Machine-learning estimates, not calculations

Task: estimate the estimated r2SCAN result for interstitial Co with charge 0 in SiC (3C).
Answer: energy barrier for diffusion (excluding formation) 1.79 eV

Task: estimate the ML-predicted r2SCAN result for Se_O–V_O pair carrying total charge +2 in LiTaO3 (rhombohedral).
Answer: migration barrier 2.43 eV